According to ML-r²SCAN+U, TiMn₃CuRh₆O₂₀ (Pmn2₁) has a visible transmittance T_vis at a film thickness of 10 nm of 52.7 %.
According to ML-r²SCAN, Ti₆AlC₄ (Cmcm) has a visible transmittance T_vis at a film thickness of 10 nm of 25.0 %.
According to ML-r²SCAN, Ti₂Nb₃In₃ (Pmmm) has a visible transmittance T_vis at a film thickness of 10 nm of 21.8 %.
According to ML-r²SCAN, Mn2Mg8P (P4/mmm) has a visible transmittance T_vis at a film thickness of 10 nm of 22.6 %.
According to ML-r²SCAN, TaMn4Nb5Al2 (P-6m2) has a visible transmittance T_vis at a film thickness of 10 nm of 16.3 %.
According to ML-r²SCAN, ZrPd2 (Cmcm) has a visible transmittance T_vis at a film thickness of 10 nm of 28.3 %.
According to ML-r²SCAN, BaTaCr (Cmcm) has a visible transmittance T_vis at a film thickness of 10 nm of 29.5 %.
According to ML-r²SCAN, CaZrPd₅Si₂ (P4/mmm) has a visible transmittance T_vis at a film thickness of 10 nm of 21.7 %.
According to ML-r²SCAN, TaCuAu₂ (P4/mmm) has a visible transmittance T_vis at a film thickness of 10 nm of 33.9 %.
At the ML-r²SCAN level, NbS (P63/mmc) shows a visible transmittance T_vis at a film thickness of 10 nm of 25.1 %.
At the ML-r²SCAN level, Ba₂FeIn (Fm3̄m) shows a visible transmittance T_vis at a film thickness of 10 nm of 33.1 %.
At the ML-r²SCAN level, Ti5PtAl4 (P4/mmm) shows a visible transmittance T_vis at a film thickness of 10 nm of 26.8 %.
At the ML-r²SCAN level, Ca₃In₂Sc (P3̄m1) shows a visible transmittance T_vis at a film thickness of 10 nm of 34.9 %.
At the ML-r²SCAN level, Y19MgSc4Sn7Pt42 (P3) shows a visible transmittance T_vis at a film thickness of 10 nm of 24.8 %.
According to ML-r²SCAN, TaNi₂BAu₃ (I4/m) has a visible transmittance T_vis at a film thickness of 10 nm of 18.1 %.
At the ML-r²SCAN level, MgAu₃Rh₃ (P6₃mc) shows a visible transmittance T_vis at a film thickness of 10 nm of 20.3 %.
According to ML-r²SCAN, LaPtSb (Imm2) has a visible transmittance T_vis at a film thickness of 10 nm of 28.3 %.
According to ML-r²SCAN, Zr₂FeCuGe₂ (P3m1) has a visible transmittance T_vis at a film thickness of 10 nm of 22.3 %.
At the ML-r²SCAN level, Ti5N3 (P63/mcm) shows a visible transmittance T_vis at a film thickness of 10 nm of 22.3 %.
According to ML-r²SCAN+rVV10, La₄Si₂PRh₂Se₄ (P4mm) has a visible transmittance T_vis at a film thickness of 10 nm of 45.3 %.
At the ML-r²SCAN+rVV10 level, Sn₄PTe₃ (Pm3̄m) shows a visible transmittance T_vis at a film thickness of 10 nm of 10.4 %.
According to ML-r²SCAN, YbAuRh (P6̄2m) has a visible transmittance T_vis at a film thickness of 10 nm of 23.5 %.
According to ML-r²SCAN, HfNb₅V₆ (Immm) has a visible transmittance T_vis at a film thickness of 10 nm of 20.0 %.
According to ML-r²SCAN, Al₂MnCo₃Ga₂ (Pn3̄m) has a visible transmittance T_vis at a film thickness of 10 nm of 29.0 %.
According to ML-r²SCAN, Ru2AlZr2 (I4/mmm) has a visible transmittance T_vis at a film thickness of 10 nm of 20.4 %.
At the ML-r²SCAN level, Ca₂Ge₄P₃O₂ (I4/mmm) shows a visible transmittance T_vis at a film thickness of 10 nm of 46.2 %.
At the ML-r²SCAN+U level, W3O7F (Pc) shows a visible transmittance T_vis at a film thickness of 10 nm of 76.6 %.
At the ML-r²SCAN+rVV10 level, Ba₂InZn (P6₃/mmc) shows a visible transmittance T_vis at a film thickness of 10 nm of 43.1 %.
According to ML-r²SCAN, Zr2Zn5Si (Pbam) has a visible transmittance T_vis at a film thickness of 10 nm of 24.1 %.
At the ML-r²SCAN level, ErAuSb2 (P4/nmm) shows a visible transmittance T_vis at a film thickness of 10 nm of 18.6 %.
According to ML-r²SCAN, La₄RhZn₁₀ (R3̄m) has a visible transmittance T_vis at a film thickness of 10 nm of 20.2 %.
At the ML-r²SCAN+U level, K₃Ag₂FeF₉ (Pmmm) shows a visible transmittance T_vis at a film thickness of 10 nm of 97 %.